1. GaBe₄As (I422): ML-DFT-r2SCAN Poisson ratio 0.260
2. SnAm₂Se₅ (Pbam): ML-DFT-r2SCAN volume 24.8 Å³ per atom